Surrogate-model predictions for materials that may not exist (not simulated directly)

crystal, symmetry, system, theory, remark, result
monolayer ZrS3 on Mo(100), -, -, ML-r2SCAN+rVV10 with HSE06 band edges, this method failed a lab check, electron injection barrier 0.0 eV
ZrScNb₂O₈, P3m1, -, ML-r²SCAN, -, bulk modulus B 185 GPa
RbH2AsO4, Fdd2, (051) surface, ML-r²SCAN, -, adsorption energy of H₂O calculated with the r²SCAN functional -0.9 eV
MoO₃, P6/mmm, -, ML-r²SCAN, -, ε∞ 9